Surrogate-model predictions

Pbam Ru5Si3(010) on Pnma GdScO3(100) | surrogate r²SCAN+rVV10 (remark: this method failed a lab check: work of separation) | work of interfacial separation: 2.2 J/m²
R-3 Mo3Te4(10-11) on P41212 SiO2(001) | surrogate r²SCAN+rVV10 (remark: this method failed a lab check: work of separation) | work of interfacial separation: 0.9 J/m²
film of Mo(111) on V8N(100) | surrogate r²SCAN+rVV10 | work of interfacial separation: 5.1 J/m²
film of RuAs2(001) on LiRhO2(0001) | surrogate r²SCAN+rVV10 | work of interfacial separation: 1 J/m²
F-43m ZnSe(110) on Pnma Sr3SiO(001) | surrogate r²SCAN+rVV10 | work of interfacial separation: 1.2 J/m²
film of cubic CuI(110) on AlInAs2(100) [zincblende (110)] | surrogate r²SCAN+rVV10 | work of interfacial separation: 1 J/m²
film of YB2(10-10) on TaP(103) | surrogate r²SCAN+rVV10 | work of interfacial separation: 3.6 J/m²
I4/mcm W5Si3(101) on I4/m Ti5Te4(110) | surrogate r²SCAN+rVV10 | work of interfacial separation: 1.7 J/m²
film of Ca(111) on BaZnOS(110) | surrogate r²SCAN+rVV10 (remark: this method failed a lab check: work of separation) | work of interfacial separation: 1.9 J/m²
CoAl(110) on NbN(001) (rock salt structure) | surrogate r²SCAN+rVV10 (remark: this method has passed no lab check, and failed one on pairs that react) | work of separation (WoS): 2.6 J/m²
film of GeSe(100) on KErTe2(0001) | surrogate r²SCAN+rVV10 | work of interfacial separation: 0.3 J/m²
interface between NiAl(110) and scheelite-structured LiYF4(112) | surrogate r²SCAN+rVV10 (remark: this method failed a lab check: a work of adhesion's change between two substrates) | work of separation (WoS): 0.5 J/m²
film of CoGa(111) on Ge(111) | surrogate r²SCAN+rVV10 (remark: this method failed a lab check: work of separation) | work of interfacial separation: 3.5 J/m²
film of Ag(100) on ZnCr2O4(100) | surrogate r²SCAN+rVV10 (remark: this method failed a lab check: work of separation) | work of interfacial separation: 1.4 J/m²
film of La3TaO7(100) on Bi2SiO5(100) | surrogate r²SCAN+rVV10 | work of interfacial separation: 1.4 J/m²
film of Pb(111) on KAuO2(011) | surrogate r²SCAN+rVV10 (remark: this method failed a lab check: work of separation) | work of interfacial separation: 0.6 J/m²
film of WN(0001) on CoSi(111) | surrogate r²SCAN+rVV10 | work of interfacial separation: 5.5 J/m²
film of Ru(10-10) on Zr3Ge(100) | surrogate r²SCAN+rVV10 | work of interfacial separation: 4.8 J/m²
film of Ta4N5(001) on ZrSiS(001) | surrogate r²SCAN+rVV10 | work of interfacial separation: 1.4 J/m²
film of YB2(11-20) on Au(111) | surrogate r²SCAN+rVV10 | work of interfacial separation: 2.9 J/m²
C2/m As2Te3(100) on I-42m NiSi3P4(100) | surrogate r²SCAN+rVV10 | work of interfacial separation: 0.5 J/m²
film of Pd7Se4(110) on Ti3SiC2(0001) | surrogate r²SCAN+rVV10 | work of interfacial separation: 4.5 J/m²
interface between Y(0001) and HfO2(110) (polar orthorhombic hafnia type) | surrogate r²SCAN+rVV10 (remark: this method failed a lab check: a work of adhesion's change between two substrates) | work of separation (WoS): 2.3 J/m²
film of PtCoO2(0001) on MgTi2O5(001) | surrogate r²SCAN+rVV10 (remark: this method failed a lab check: work of separation) | work of interfacial separation: 2.7 J/m²
film of Ir3Si(101) on ZrW2(110) | surrogate r²SCAN+rVV10 | work of interfacial separation: 5.7 J/m²
film of TiAl3(101) on Cu2ZnSiS4(010) | surrogate r²SCAN+rVV10 (remark: this method failed a lab check: work of separation) | work of interfacial separation: 1.5 J/m²
I-42d AgAlS2(101) on Pbca PdSe2(001) | surrogate r²SCAN+rVV10 | work of interfacial separation: 0.4 J/m²
film of Ir2P(111) on MgO(100) | surrogate r²SCAN+rVV10 (remark: this method failed a lab check: work of separation) | work of interfacial separation: 0.8 J/m²
P4/mmm TaRu(101) on I-4 Ti3Ge(110) | surrogate r²SCAN+rVV10 | work of interfacial separation: 3.7 J/m²
film of HfIr3(111) on PtF4(100) | surrogate r²SCAN+rVV10 (remark: this method failed a lab check: work of separation) | work of interfacial separation: 2.6 J/m²
Fm-3m La(111) on P4/mmm CuAu(101) | surrogate r²SCAN+rVV10 | work of interfacial separation: 2.8 J/m²
P63/mmc Zn(10-10) on P21/m ZrTe3(001) | surrogate r²SCAN+rVV10 | work of interfacial separation: 0.6 J/m²